- GaIr$_2$Sc$_4$ (space group P4mm): ML-r2SCAN meta-GGA elastic stiffness constant C$_{66}$ 56.4 GPa
- Sr5V3O (space group I4/mcm): ML-r2SCAN meta-GGA elastic stiffness constant C$_{66}$ 19.2 GPa
- CoMnPtTi (space group P4mm): ML-r2SCAN meta-GGA elastic stiffness constant C$_{66}$ 99.4 GPa
- Pd3Ni2Ga2 (space group C2/m): ML-r2SCAN meta-GGA elastic stiffness constant C$_{66}$ 71.3 GPa
- SnHg$_3$RhBa (space group Pm): ML-r2SCAN meta-GGA elastic stiffness constant C$_{66}$ 14.9 GPa
- YSe$_2$H (space group Pnma): ML-r²SCAN+U elastic stiffness constant C$_{66}$ 18.1 GPa
- Zn$_5$Co$_6$Mn (space group Cmmm): ML-r2SCAN meta-GGA elastic stiffness constant C$_{66}$ 26.5 GPa
- Rh$_2$LaSi$_2$ (space group P4/nmm): ML-r2SCAN meta-GGA elastic stiffness constant C$_{66}$ 51.4 GPa
- Sr$_2$O$_5$S (space group P1): ML-r2SCAN meta-GGA elastic stiffness constant C$_{66}$ 21.4 GPa
- SnZn3Al (space group I4mm): ML-r2SCAN meta-GGA elastic stiffness constant C$_{66}$ 29.5 GPa
- MnFeSiSn (space group Pm): ML-r2SCAN meta-GGA elastic stiffness constant C$_{66}$ 62.2 GPa
- W2PdIr5 (space group Amm2): ML-r2SCAN meta-GGA elastic stiffness constant C$_{66}$ 154.2 GPa